Machine-learning estimates, not calculations

CdF2(111) (fluorite structure)/Zn(0001) interface by ML-predicted r2SCAN+rVV10 (remark: this method failed a lab check: a work of adhesion's change between two substrates) → separation work 0.65 J/m2
cubic YbHg(100)/zinc-blende BeTe(100) by ML-predicted r2SCAN+rVV10 (remark: this method failed a lab check: work of separation) → ideal work of separation (W_sep) 1.79 J/m2
cubic SrHg(100)/monoclinic TaON(111) by ML-predicted r2SCAN+rVV10 (remark: this method failed a lab check: work of separation) → ideal work of separation (W_sep) 1.66 J/m2
orthorhombic LaRh(010)/orthorhombic Bi2O2S(110) by ML-predicted r2SCAN+rVV10 (remark: this method failed a lab check: work of separation) → ideal work of separation (W_sep) 1.82 J/m2
tetragonal Ta2Ni(101)/cubic TaC(100) by ML-predicted r2SCAN+rVV10 → ideal work of separation (W_sep) 4.08 J/m2
anti-ThCr2Si2-type Gd2BiO2(101)/cubic FeCo(110) by ML-predicted r2SCAN+rVV10 → ideal work of separation (W_sep) 1.87 J/m2
tetragonal TiAlN2(110) [rock salt (100)]/tetragonal Ba2CaWO6(110) by ML-predicted r2SCAN+rVV10 (remark: this method failed a lab check: work of separation) → ideal work of separation (W_sep) 2.84 J/m2
orthorhombic Y3Ge5(010)/trigonal BaZnO2(10-10) by ML-predicted r2SCAN+rVV10 (remark: this method failed a lab check: work of separation) → ideal work of separation (W_sep) 1.85 J/m2
RuAl(110) on HfC(110) (rock salt structure) by ML-predicted r2SCAN+rVV10 (remark: this method has passed no lab check, and failed one on pairs that react) → separation work 4.37 J/m2
cubic LuMg(110)/half-Heusler YPtSb(110) by ML-predicted r2SCAN+rVV10 (remark: this method failed a lab check: work of separation) → ideal work of separation (W_sep) 2.36 J/m2
trigonal MgI2(0001)/InSe(0001) [P-6m2] by ML-predicted r2SCAN+rVV10 → ideal work of separation (W_sep) 0.23 J/m2
hexagonal WN(0001)/skutterudite CoSb3(110) by ML-predicted r2SCAN+rVV10 (remark: this method failed a lab check: work of separation) → ideal work of separation (W_sep) 3.27 J/m2
cubic SrTiO3(100)/cubic YNiBi(110) by ML-predicted r2SCAN+rVV10 → ideal work of separation (W_sep) 1.53 J/m2
tetragonal CuAl2(110)/hcp Lu(0001) by ML-predicted r2SCAN+rVV10 → ideal work of separation (W_sep) 2.94 J/m2
hexagonal Sr(10-10)/cubic Ta3Al2C(100) by ML-predicted r2SCAN+rVV10 → ideal work of separation (W_sep) 2.11 J/m2
A15 Nb3Te(100)/cubic Nb3Ge(100) by ML-predicted r2SCAN+rVV10 → ideal work of separation (W_sep) 4.79 J/m2
tetragonal Ti4O5(001)/cubic RuAl(100) by ML-predicted r2SCAN+rVV10 → ideal work of separation (W_sep) 5.33 J/m2
P42/mnm RuO2(101) on Fm-3m Ca(100) by ML-predicted r2SCAN+rVV10 → ideal work of separation (W_sep) 3.79 J/m2
cubic PdCu3(111)/fcc Pt(111) by ML-predicted r2SCAN+rVV10 → ideal work of separation (W_sep) 3.83 J/m2
hexagonal LaZn5(0001)/body-centered tetragonal In(110) by ML-predicted r2SCAN+rVV10 → ideal work of separation (W_sep) 1.82 J/m2
tetragonal Sn(110)/cubic BaNbO3(100) by ML-predicted r2SCAN+rVV10 → ideal work of separation (W_sep) 1.24 J/m2
cubic Ir(100)/tetragonal Ta4N5(100) by ML-predicted r2SCAN+rVV10 → ideal work of separation (W_sep) 4.28 J/m2
Pm-3m NiAl(111) on R-3m NaHoS2(0001) by ML-predicted r2SCAN+rVV10 (remark: this method failed a lab check: work of separation) → ideal work of separation (W_sep) 1.14 J/m2
β-W(110)/cubic LaMg(110) by ML-predicted r2SCAN+rVV10 → ideal work of separation (W_sep) 2.99 J/m2
cubic Pd13Te3(111)/cubic LuRh2(111) by ML-predicted r2SCAN+rVV10 → ideal work of separation (W_sep) 4.02 J/m2
hexagonal Ti(0001)/cubic HoTe(100) by ML-predicted r2SCAN+rVV10 → ideal work of separation (W_sep) 2.14 J/m2
hexagonal Pm(0001)/tetragonal Ba2PbO4(112) by ML-predicted r2SCAN+rVV10 (remark: this method failed a lab check: work of separation) → ideal work of separation (W_sep) 3.14 J/m2
orthorhombic RuSb2(010)/tetragonal Dy2O2Te(101) by ML-predicted r2SCAN+rVV10 → ideal work of separation (W_sep) 0.6 J/m2
HfSiO4(101) (zircon structure)/Cd(0001) interface by ML-predicted r2SCAN+rVV10 (remark: this method failed a lab check: a work of adhesion's change between two substrates) → separation work 0.82 J/m2
MAX-phase Ti2GaN(0001)/trigonal NiTe2(0001) by ML-predicted r2SCAN+rVV10 → ideal work of separation (W_sep) 3.02 J/m2
bcc Na(110)/cubic ZnS(110) by ML-predicted r2SCAN+rVV10 (remark: this method failed a lab check: work of separation) → ideal work of separation (W_sep) 0.54 J/m2
Cu(111) on Zr-ended SrZrO3(101) (orthorhombic perovskite structure) by ML-predicted r2SCAN+rVV10 (remark: this method failed a lab check: a work of adhesion's change between two substrates) → separation work 1.21 J/m2